ML-DFT-r2SCAN gives Ta₁₆ZnCd₁₁ReP₄₀Au₇ (P-1, No. 2) a cohesion energy of 4.50 eV atom⁻¹.

ML-DFT-r2SCAN predicts that brownmillerite barium indate has a cohesion energy of 4.87 eV atom⁻¹.

ML-DFT-r2SCAN gives Sr₃Zn₉In₂GePt₃ (P-6m2, No. 187) a cohesion energy of 2.92 eV atom⁻¹.

ML-r2SCAN+rVV10 gives C₆H₆BIPo₂ (P-1, No. 2) a cohesion energy of 4.63 eV atom⁻¹.

ML-DFT-r2SCAN predicts that the Pd-Cr-In compound PdCr₄In (P-3m1, No. 164) has a cohesion energy of 3.40 eV atom⁻¹.

ML-DFT-r2SCAN predicts that Zn(NO₃)₂ (zinc nitrate) (Pa-3, No. 205) has a cohesion energy of 3.79 eV atom⁻¹.

ML-DFT-r2SCAN gives W2Ru5Ir (I4/mmm) a cohesion energy of 6.93 eV atom⁻¹.

ML-DFT-r2SCAN gives BaMg₃GeN₄ (Cm, No. 8) a cohesion energy of 4.14 eV atom⁻¹.